{"compound": "ScHfPdZn2", "space_group": "C2/m, #12", "method": "ML-r2SCAN", "plasma frequency [eV]": 3.23}
{"compound": "Hg2TeI2", "space_group": "P2_12_12_1, #19", "method": "ML-HSE06", "predicted band gap [eV]": 2.26}
{"compound": "AgBI4", "space_group": "P-42c, #112", "method": "ML-r2SCAN", "electronic permittivity by r2SCAN": 4.24}
{"compound": "P4/nmm InBi(001) on F-43m AlSb(110), fit 3", "method": "ML-r2SCAN+rVV10", "remark": "this method failed a lab check", "work of separation [J/m²]": 0.35}